All results below come from a machine-learned surrogate that estimates what the named method would give; none is a calculation or measurement. Some random noise has been added.

Here the association energy (energy cost of separating the pair) for neutral defects for the Zr_Si–Ag_i center in zinc-blende SiGe (ordered alloy) is given by ML-HSE06 as 2.4 eV.
Going by ML-HSE06, the trap binding energy (last interstitial only, all species neutral, positive if trapped) for an interstitial chlorine atom trapped by a complex of one vacancy and two Ge on adjoining lattice sites in diamond cubic Si (Fd-3m) should be about 3.87 eV.
Modelling the ruthenium interstitial at the interface that Ge(110) forms with NbGe₂ (remark: an idealized interface) with ML-r2SCAN, one finds that the segregation energy (energy change on moving the dopant from inside the semiconductor to its most stable interface site) is -3.2 eV.
Entry for interstitial gold at the buried interface of NbB₂-covered Si(110) (remark: an idealized interface): ML-r2SCAN interface segregation energy (lowest-energy interface site minus semiconductor bulk site) = -2.9 eV.
For reference, the ML-r2SCAN separation energy per unit area (after relaxation, impurity kept on the side that minimizes the energy) for Cr(110) on NaCl(001) (rock salt structure) with manganese at an areal density of 6.5 nm^-2 between them (remark: not checked against measurements) is about 0.58 J/m².
Within the ML-r2SCAN approximation, the segregation energy per atom (most stable interface position minus a position inside the semiconductor) for arsenic on the Si sublattice where amorphous Lu₀.₈Ti₀.₂O₁.₆ meets Si(001) (remark: an idealized interface; a learned potential made the glass) takes the value about -0.6 eV.
The binding energy (positive if they attract) (between neutral defects) for Nb on Ti's site next to interstitial Zn in rutile TiO2 (P42/mnm), according to ML-HSE06, is about -0.08 eV.
The short answer is that the ML-r2SCAN relaxed separation work (lower of the values for leaving the impurity on the film or on the substrate) for a film of Pd(001) on C-ended WC(0001) (tungsten carbide structure) with fluorine at 5.7 atoms per nm² at the interface (remark: not checked against measurements) is 1.9 J/m².
According to ML-r2SCAN, the relaxed separation work (lower of the values for leaving the impurity on the film or on the substrate) for the Sn(100)/BaO(001) (rock salt structure) interface after the addition of 2.2e14 carbon atoms per square centimetre (remark: not checked against measurements) equals 0.6 J/m².
Property: complex binding energy for neutral pair from neutral constituents (energy cost of separating the pair); system: the gallium-sodium pair (Ga_Si–Na_Ge) in zinc blende SiGe (ordered arrangement of the alloy atoms); ML-HSE06 value: 0.9 eV.
Evaluating the binding energy (positive if they attract) (between neutral defects) for Cu on Ge's site next to H on Si's site in zinc-blende SiGe (F-43m, an ordered alloy) with ML-HSE06 gives about 1.7 eV.
The E_bind (> 0 is attractive) for neutral defects for F on O's site next to H on O's site in MgO (Fm-3m), according to ML-HSE06, is about 2.8 eV.
If you need the binding energy Eb for neutral pair from neutral constituents (positive means attraction) for a Fe interstitial complexed with a Cr interstitial in zinc blende SiGe (No. 216, ordered arrangement of the alloy atoms), ML-HSE06 gives 0.7 eV.
Within the ML-r2SCAN approximation, the segregation energy (best interface site versus semiconductor bulk, negative values favour pile-up) for the ruthenium interstitial placed at the Zn-on-Si(110) interface (remark: an idealized interface) takes the value about -1.8 eV.
The ML-r2SCAN value of the best-site segregation energy (interface minus semiconductor interior) for one boron atom in place of a host Ge atom at the interface of TiSi (FeB type) on Ge(111) (remark: an idealized interface) is -1.3 eV.
For a system consisting of Mo(110) bonded to VB(101) (CrB structure) with a sheet density of 1.4e15 manganese atoms per cm² in between (remark: not checked against measurements), the ML-r2SCAN film-substrate work of separation (including relaxation, with the impurity remaining on the surface where it is more stable) is 4.8 J/m².
For a system consisting of interstitial Al paired with a Re dopant on an Al site in AlN (aluminium nitride), the ML-HSE06 E_b for neutral pair from neutral constituents (positive = bound) is 0.5 eV.
Evaluating the overall cluster binding energy (all species neutral, positive when more stable than the fully separated parts) for a single CZn3V defect in diamond cubic Si (Fd-3m) with ML-HSE06 gives 5.49 eV.
